These calculated values have been blurred a little, so none is exact.

In approximate r²SCAN+rVV10 with HSE06 band edges, the conduction offset (film less substrate) associated with AlInP2(001) (P-4m2) [zincblende (100)] with a Te(10-10) (P3121) overlayer is -0.83 eV.
Going by approximate r²SCAN+rVV10 with HSE06 band edges, the hole barrier from the lower sheet into the upper for the 2D heterostructure BiITe/WS2 (remark: this method failed a lab check: barrier for holes) should be 0.49 eV.
System: the interface of Ga0.375Al0.625N with AlN, (0001) orientation, at the in-plane lattice constant of AlN; functional: approximate HSE06 with spin–orbit coupling; electron barrier from the first layer into the second: 0.6 eV.
For a system consisting of Zn in place of Ge or Si at the interface of Ge on Si(001) (1.69×10¹⁴ per cm²), the approximate HSE06 partition energy (inside Ge less inside Si) is about -0.91 eV.
According to approximate r²SCAN (VASP, relaxed), the segregation energy from the bulk for the sulfur impurity on germanium site 4 (4 adjacent Ge) in atomic plane 1 of sample 1 of an amorphous Ti0.33(Si,Ge)0.67 contact to Si0.5Ge0.5 equals -1.45 eV.
The table lists the approximate HSE06 migration barrier (along [0 0 1]) for Be migration by the interstitial mechanism in GeO2 (P3121, α-quartz, charge +2) as 0.7 eV.
The approximate r2SCAN functional places the top of the highest hop in which the guest moves for aluminum-vacancy-assisted migration of aluminum-site magnesium in AlAs (net charge -4) (remark: The guest and the vacancy have formal charges of one sign, so they may repel, and be kept together only by the definition; In r2SCAN a form with the empty site further from the guest, or the host further rearranged, lies up to 0.3 eV below the lowest compact form; The r2SCAN search in 216 sites also met a path whose top is at only about 1.5 eV) at about 1.02 eV.
In this work, the electron barrier from the lower sheet into the upper for Mo0.5W0.5Te2 on MoSeS at the approximate r²SCAN+rVV10 with HSE06 band edges level is 0.8 eV.
Applied to S substituting for Si in the film (site 8, 5 Ti and 4 Si neighbors) of the amorphous Ti0.50Si0.50/Si contact (wide sample 10), approximate r²SCAN (VASP, relaxed, k points: 3) gives the shift of the electron barrier as 0.0 eV.
Using approximate r²SCAN+rVV10 with HSE06 band edges, we find that the hole barrier from the lower sheet into the upper for SnSe2 on Bi2Te3 (remark: this method failed a lab check: barrier for holes) is about 0.94 eV.
Based on approximate PBE0, the binding energy (positive if they attract) (H_i(+1) + H_i(+1) → H_i–H_i(+2)) for an interstitial hydrogen atom adjacent to an interstitial hydrogen atom in HfSiO4 (No. 141) is estimated at -0.38 eV.
Result for crystalline Os on a HfO2 substrate (remark: a learned potential made the glass), approximate r2SCAN level, unrelaxed work of separation: 1.2 J/m².
Turning to a fluorine dopant on an oxygen site adjacent to a strontium dopant on a lanthanum site in rhombohedral AlLaO3, the approximate r2SCAN lowest energy found relative to the nearest pair (charge 0, 4.65 Å apart) amounts to -0.14 eV.
We report the approximate HSE06 energy relative to the main interface site (in place of Ge, in the first atomic layer of Ge) for Sn in place of Ge at the interface of GaAs on Ge(001) (1.55×10¹⁴ per cm²) as 0.00 eV.
For C on O's site next to C on O's site in monoclinic ZrO2 (P21/c) (remark: C_O–C_O(+8) has rearranged away from the named sites; C_O–C_O(+8) may not be converged; C_O–C_O(+6) may not be converged; a level of C_O–C_O may be missing), approximate PBE0 gives the transition level above valence band (+8/+6) as about 0.92 eV.
Approximate r2SCAN puts the solute-vacancy binding energy (positive if they attract) for titanium-vacancy-assisted migration of titanium-site silver in hcp Ti at 0.1 eV.
Entry for MgSe(100) (Fm-3m) with a SrTa2O6(100) (Pnma) overlayer: approximate r²SCAN+rVV10 with HSE06 band edges conduction offset (film less substrate) = about -1.69 eV.
